Estimates, from a fitted model

# ML-estimated band gap [eV]; ML-estimated melting point [K]; ML-estimated Debye temperature [K]; ML-estimated volume per atom V₀ [Å³/atom]
PbI₀.₁₅Br₁.₈₅, 3.42 655 111 30.9
RbGd(SO₄)₂, 6.60 1116 336 13.83
Ba3Hf2S7, 1.50 1841 269 26.3
EuMg1.8Be0.2Bi2, 0.22 1198 195 30.2
Li₂NiTe₈Sn₃ (No. 227), 0.20 805 161 28.6
Ca₂MgN₂, 2.44 1624 514 16.01
Li₀.₉₅Na₀.₀₅VO₃, 2.95 867 430 11.96
BaCaSn, 0.80 1520 201 37.8
MnSnN₂, 1.32 1633 476 12.09
C₀.₉₂Ga₀.₀₈ (No. 227), 2.57 2085 1029 8.06
Mg3Ag2(SnS4)2, 2.23 1198 263 21.9
NaNd₀.₀₁Gd₀.₉₉S₂, 3.71 1809 294 23.2
Sn0.98In0.02Se2, 1.15 921 179 25.9
KGaSi2O6, 6.52 1551 533 12.82
SrAl₂Se₀.₀₈S₃.₉₂, 4.77 1522 333 23.4
Pr3Al3In2O12, 4.43 2096 508 12.54